Provenance: each value below was estimated by a machine-learned model emulating the named method, and none was calculated or measured. Some random noise has been added.

The short answer is that the ML-predicted HSE06 defect-pair binding energy for the 1NN complex of an extra F atom between lattice sites with the Pd_i defect in bulk 2H-WSe2 (remark: all defects neutral) is 0.6 eV.
For the segregation energy (final minus initial energy as the dopant leaves the semiconductor interior for the best interface site) for Be on the Si sublattice at the interface between W and Si(001) (remark: an idealized interface), the ML-predicted r2SCAN value is about -1.89 eV.
Based on ML-predicted HSE06, the interstitial detachment energy (cost of moving the added interstitial far from the cluster, all species neutral) for Hf at an interstitial site held at a vacancy whose nearest neighbours include three Te in Si (Fd-3m) is estimated at about 1.3 eV.
The ML-predicted HSE06 result for the pair binding energy (energy of the isolated neutral defects minus that of the neutral pair) of substitutional Mn on the Sn site and one F atom in an interstitial position side by side in rutile SnO2 is 1.8 eV.
ML-predicted HSE06 predicts the stepwise interstitial binding energy for the N4V complex in Ge (Fd-3m) after capturing a single Pd interstitial (remark: all defects neutral) to be 1.0 eV.
Turning to Cu(001) bonded to TaSi2(0001) (C40 structure) with a sheet density of 8.5e14 P atoms per cm² in between (remark: this method has passed no lab check, and failed one on pairs that react), the ML-predicted r2SCAN+rVV10 relaxed work of separation (cost per unit area of detaching the film, with the impurity on the more favourable face) amounts to 2.4 J/m².
Within the ML-predicted r2SCAN approximation, the best-site segregation energy for an interface between CaAl2 (relaxed from COD 1010450) and Si(111) containing Sc at an interstitial site (remark: an idealized interface) takes the value -0.4 eV.
In the ML-predicted HSE06 description of the first-neighbour pair formed by the Bi-on-Si substitution and a single Mo atom replacing Si in silicon (remark: all defects neutral), the defect-pair binding energy is about 2.0 eV.
The ML-predicted HSE06 functional places the pair binding energy for rock-salt MgO containing Nb at an interstitial site and the P-on-O substitution as nearest neighbours (remark: all defects neutral) at 6.0 eV.
For an interstitial Na atom attached to the PV cluster in germanium, we find the ML-predicted HSE06 trapping energy (energy released when the neutral cluster binds one more neutral interstitial) to be 1.7 eV.
Density functional theory with ML-predicted HSE06 puts the capture energy (drop in energy on adding one neutral interstitial to the neutral cluster) for one Fe atom in an interstitial position bound to a vacancy decorated with four C on adjacent substitutional sites in Ge at 2.1 eV.
According to ML-predicted r2SCAN, the dopant segregation energy (best interface site relative to the semiconductor interior, negative if the interface is preferred) for one Nb atom in an interstitial position sitting between the NbGa3 film and the SiGe(001) surface (remark: an idealized interface) equals about -1.81 eV.
We consider the O interstitial at the plane of contact between ScNi2Ga and Si(111) (remark: an idealized interface), for which the ML-predicted r2SCAN segregation energy per atom (most stable interface position minus a position inside the semiconductor) is -1.35 eV.
Within the ML-predicted HSE06 approximation, the binding energy (neutral pair relative to its separate neutral parts, positive if bound) for interstitial Al in the first coordination shell of one H atom in place of a host O atom in cuprite Cu2O takes the value 1.9 eV.
When an interstitial W atom at the buried interface of Sb-covered Si(001) (remark: an idealized interface) is treated with ML-predicted r2SCAN, the best-site segregation energy (interface minus semiconductor interior) is about -0.7 eV.
The interstitial detachment energy (cost of moving the added interstitial far from the cluster, all species neutral) that ML-predicted HSE06 assigns to an interstitial Nb atom added to the As3V cluster in germanium is 2.2 eV.
For one Ru atom in an interstitial position placed at the ScGe (CrB type)-on-SiGe(001) interface (remark: an idealized interface), the segregation energy (final minus initial energy as the dopant leaves the semiconductor interior for the best interface site) expected from ML-predicted r2SCAN is about -1.66 eV.
